{"formula": "Cr2Pd3O8 (chromium palladium oxide)", "sg": "#212", "case": "(100) facet", "xc": "ML-r2SCAN", "ionisation energy [eV]": 5.6}
{"formula": "Ba2BiFe3O8 (barium bismuth iron oxide)", "sg": "#1", "case": "T = 300 K", "xc": "ML-r2SCAN+U", "κ_L (isotopically pure) [W/m-K]": 1.4}